Rough figures, taken from calculations and perturbed at random.

With the approximate r2SCAN functional, the partitioning energy (bulk AlAs minus bulk GaAs) for the C-on-As substitutional defect at the interface of AlAs on (001)-oriented GaAs (impurity sheet density 1.56×10¹⁴ cm⁻²) works out to about -0.3 eV.
Evaluating the hole barrier height for Li3As(10-11) with a LaSe(100) overlayer (remark: this method failed a lab check: a barrier's change between two metals on one substrate) with approximate r2SCAN+rVV10 with HSE06 band edges gives about 1.42 eV.
With approximate r2SCAN, the segregation energy E_seg from the Al0.25Ga0.75N interior for the Mn-for-Al or Mn-for-Ga substitution at the heterointerface of Al0.25Ga0.75N on (0001)-oriented GaN (impurity sheet density 2.85×10¹⁴ cm⁻²) is -0.01 eV.
With the approximate HSE06 functional, the transition level ε(-/2-) measured from the VBM for Zn on Ga's site next to a vacancy of Ga in zinc-blende GaP (F-43m) (remark: Zn_Ga–v_Ga(-1) can rearrange into a lower defect; the host may rearrange around Zn_Ga–v_Ga(-1); the host may rearrange around Zn_Ga–v_Ga(-2); Zn_Ga–v_Ga can rearrange into a lower defect) works out to about 0.8 eV.
Our approximate HSE06 estimate of the transition level ε(0/-) measured from the VBM for the C-vacancy pair (C_B–V_B) in zinc-blende BN is 1.74 eV.
When Fe migration by the interstitial mechanism in BN (P63/mmc, hexagonal, charge 0, unpaired electrons: 2) is treated with approximate HSE06, the barrier to migration along the (0 0 1) plane is about 0.28 eV.
If you need the association energy (O_N (q = +1) + V_Si (q = -4) -> (O_N–V_Si) (q = -3), > 0 is attractive) for the O-vacancy pair (O_N–V_Si) in β-Si3N4 (remark: O_N–v_Si can rearrange into a lower defect; v_Si(-4) may not be converged; v_Si can rearrange into a lower defect), approximate r2SCAN gives about 4.4 eV.
For the F-P pair (F_C–P_C) in 4H-SiC, the association energy (neutral defects, > 0 is attractive) at the approximate HSE06 level of theory is 1.40 eV.
Estimated 3D migration energy barrier Em for V_As-mediated Te_As diffusion in zinc-blende BAs (F-43m, 2- charge state) (remark: In r2SCAN the search met a form with two or more host atoms on other elements' sites, 8.0 eV under the path's top; The r2SCAN search in 64 sites also met a path whose top is at only about 7.8 eV; The program warned of excitonic_instability at the lowest form or on the highest hop, so an electronic state may not be the lowest) (approximate r2SCAN): 8.52 eV.
According to approximate r2SCAN, the 3D migration energy barrier Em for migration of the Si interstitial in rhombohedral LiTaO3 (R3c, 2+ charge state) equals 2.86 eV.
For the association energy (C_N (q = +1) + Mg_Si (q = -1) -> (C_N–Mg_Si) (q = 0), > 0 is attractive) of the C-Mg pair (C_N–Mg_Si) in beta-Si3N4 (remark: C_N–Mg_Si can rearrange into a lower defect), approximate r2SCAN yields 1.01 eV.
For reference, the approximate PBE0 association energy (Sn_Hf (q = 0) + V_O (q = +2) -> (Sn_Hf–V_O) (q = +2), > 0 is attractive) for Sn on Hf's site next to a vacancy of O in monoclinic HfO2 (P21/c) is 0.13 eV.
At the approximate HSE06+SOC level, the valence-band edge of the first layer above that of the second layer for the Si0.875Sn0.125/Si0.71875Ge0.28125 heterojunction (substrate: Si(001)) is about 0.29 eV.
Using approximate r2SCAN, we find that the transition level ε(-/2-) measured from the VBM for the F-vacancy pair (F_O–V_N) in Si2N2O (Cmc2_1) (remark: F_O–v_N can rearrange into a lower defect) is about 4.47 eV.
Within approximate PBE0, the transition level ε(0/-) measured from the VBM for N on O's site in rhombohedral LaAlO3 (R-3c) comes to 2.75 eV.
For reference, the approximate r2SCAN+rVV10 with HSE06 band edges conduction-band edge of the top layer above that of the bottom layer for a HfS2/BiTeI heterobilayer is 0.47 eV.
